Rough figures, taken from calculations and perturbed at random

With approximate r2SCAN, we obtain for Cu migration by the interstitial mechanism in SiO2 in P3221 (α-quartz, charge +1) a diffusion barrier (along [0 0 1]) of 0.08 eV.
Calculations on migration of interstitial Co in Al2O3 in R-3c (corundum, charge +3) with approximate HSE06 (remark: At the highest saddle the closed shell isn't the lowest electronic state; If the spin changes on the way, to 4 unpaired electrons, the barrier in r2SCAN in the smaller cell could be as low as 4.15 eV; If the spin changes on the way, to 2 unpaired electrons, the barrier in r2SCAN could be as low as 3.87 eV; If the spin changes on the way, to 2 unpaired electrons, the barrier in HSE06 could be as low as 3.60 eV) yield a migration barrier (along [0 0 1]) of 4.26 eV.